Compound & Method & Remark & Work of separation [J/m²] \\
\hline
ScF$_3$ (100)/CuBSe$_2$ (101) & ML-r2SCAN+rVV10 & this method failed a lab check & 0.44 \\
NiB (111)/MoP (10$\bar{1}$1) & ML-r2SCAN+rVV10 & this method failed a lab check & 3.48 \\
orthorhombic SrZrO$_3$ (001)/WSe$_2$ (0001) & ML-r2SCAN+rVV10 & this method failed a lab check & 0.38 \\
Ni$_2$In$_3$ (0001)/SiC$_2$N$_4$ (100) & ML-r2SCAN+rVV10 & this method failed a lab check & 1.02 \\
tetragonal MoO$_2$ (100)/MoO$_3$ (100) & ML-r2SCAN+rVV10 & this method failed a lab check & 0.28 \\
Nb$_4$AlC$_3$ (0001)/Ca$_2$SiO$_4$ (100) & ML-r2SCAN+rVV10 & this method failed a lab check & 0.98 \\
R-3m RbLaS2(10-14) on P4/nmm LaSF(001), fit 3 & ML-r2SCAN+rVV10 & this method failed a lab check & 0.75 \\
I4/mcm W5Si3(100) on P-3m1 HfSe2(0001) & ML-r2SCAN+rVV10 & this method failed a lab check & 0.97 \\
GaP (110)/CuInSe$_2$ (110) & ML-r2SCAN+rVV10 & this method failed a lab check & 1.35 \\
PtGe (101)/Fe$_2$Ge (001) (Pnma) & ML-r2SCAN+rVV10 & this method failed a lab check & 2.87 \\
ZnSiO$_3$ (110)/Zn$_3$Mo$_2$O$_9$ (001) & ML-r2SCAN+rVV10 & this method failed a lab check & 0.96 \\
F-43m AgI(110) on I-42d SiO2(110), fit 4 & ML-r2SCAN+rVV10 & this method failed a lab check & 0.77 \\
PbSe (100)/As$_2$Te$_3$ (001) & ML-r2SCAN+rVV10 & this method failed a lab check & 0.38 \\
Ca$_3$SnO (110)/zinc-blende MnTe (110) & ML-r2SCAN+rVV10 & this method failed a lab check & 1.06 \\
c-BN (110)/Ni$_3$P (101) & ML-r2SCAN+rVV10 & this method failed a lab check & 1.72 \\
Nb$_2$AlC (10$\bar{1}$0)/MgTe (10$\bar{1}$0) & ML-r2SCAN+rVV10 & this method failed a lab check & 0.89 \\
MgPd (110)/CuMnAs (001) & ML-r2SCAN+rVV10 & this method failed a lab check & 2.66 \\
Dy (10$\bar{1}$0)/Sr$_3$Ti$_2$O$_7$ (001) & ML-r2SCAN+rVV10 & this method failed a lab check & 1.70 \\
LaSn$_3$ (100)/TiN (100) & ML-r2SCAN+rVV10 & this method failed a lab check & 1.17 \\
Ta$_2$Te$_3$ (20$\bar{1}$)/HfSiO$_4$ (100) & ML-r2SCAN+rVV10 & this method failed a lab check & 0.34 \\
Cr (110)/Sr$_3$As$_4$ (110) & ML-r2SCAN+rVV10 & this method failed a lab check & 2.19 \\
YScO$_3$ (110)/Fe (100) & ML-r2SCAN+rVV10 & this method failed a lab check & 1.82 \\
LiH (100)/MoSe$_2$ (0001) & ML-r2SCAN+rVV10 & this method failed a lab check & 0.32 \\
In (101)/AlSb (110) & ML-r2SCAN+rVV10 & this method failed a lab check & 0.73 \\
C2/c MgGeO3(110) on P4mm BaTiO3(100) & ML-r2SCAN+rVV10 & this method failed a lab check & 1.26 \\
YSe (100)/Zn$_2$O$_3$ (100) (C2/m) & ML-r2SCAN+rVV10 & this method failed a lab check & 3.79 \\
rhombohedral Al$_2$O$_3$ (01$\bar{1}$2)/AlB$_2$ (10$\bar{1}$2) & ML-r2SCAN+rVV10 & this method failed a lab check & 1.74 \\
TiGe$_2$ (111)/SrSnO$_3$ (010) & ML-r2SCAN+rVV10 & this method failed a lab check & 1.37 \\
CaHI (001)/Tb (10$\bar{1}$0) & ML-r2SCAN+rVV10 & this method failed a lab check & 0.62 \\
BaWO$_4$ (001)/GaGeTe (0001) & ML-r2SCAN+rVV10 & this method failed a lab check & 0.27 \\
PaAs (100)/Ge (111), fit 2 & ML-r2SCAN+rVV10 & this method failed a lab check & 1.79 \\
Cu$_3$Ge (001)/Si (100) & ML-r2SCAN+rVV10 & this method failed a lab check & 2.12 \\